About these data: all values are estimated by a machine-learned model of the named method and are neither calculated nor measured. Some random noise has been added.

Applied to the Pt-Au pair (Pt$_{\mathrm{Si}}$–Au$_{\mathrm{i}}$) in zincblende SiGe (ordered arrangement of the alloy atoms), ML-estimated HSE06 gives the binding energy for neutral defects (> 0 is attractive) as about 1.39 eV.
When interstitial S next to interstitial Ta in diamond-cubic Ge (Fd-3m) is treated with ML-estimated HSE06, the binding energy (positive if they attract) (between neutral defects) is 1.1 eV.
If you need the binding energy (positive if they attract) (between neutral defects) for gold incorporated on the silicon sublattice neighboring manganese incorporated on the germanium sublattice (Au$_\text{Si}$–Mn$_\text{Ge}$) in zinc-blende Si$_{0.5}$Ge$_{0.5}$ (long-range-ordered alloy), ML-estimated HSE06 gives about 0.8 eV.
As for Zr at an interstitial site attached to the As2V complex in diamond-cubic Ge (Fd-3m) (remark: all defects neutral), the binding energy of the added interstitial with ML-estimated HSE06 comes out at 2.77 eV.
In the ML-estimated HSE06 description of a vacancy whose nearest neighbours include two Be in diamond-cubic Ge (Fd-3m) after capturing interstitial Na (remark: all defects neutral), the interstitial trapping energy is 2.65 eV.
For reference, the ML-estimated HSE06 cluster binding energy (isolated neutral vacancy and dopants minus the neutral cluster) for a vacancy with one As and two Ga on neighbouring lattice sites in diamond-cubic Ge (Fd-3m) is 2.50 eV.
The pairing energy (positive means attraction) for neutral pair from neutral constituents obtained with ML-estimated HSE06 for interstitial Cu next to interstitial Sc in zinc-blende SiGe (F-43m, an ordered alloy) is 1.0 eV.
With ML-estimated HSE06, the binding energy (positive if they attract) (between neutral defects) for Pd on a lattice site adjacent to Sn on a lattice site (Pd_Si–Sn_Si) in diamond cubic Si (Fd3̄m) is 0.6 eV.
Note that the ML-estimated HSE06 total binding energy for a dopant-vacancy complex of composition SGa3V in diamond cubic elemental silicon (remark: all defects neutral) is 6.6 eV.
The table lists the ML-estimated HSE06 binding energy (positive if they attract) (between neutral defects) for a complex of manganese in an interstitial position and cobalt in an interstitial position in Si as 1.3 eV.
In the ML-estimated HSE06 description of Zn in an interstitial position adjacent to Fe in an interstitial position in α-Ge, the association energy (neutral pair from neutral constituents, positive means attraction) is 1.63 eV.
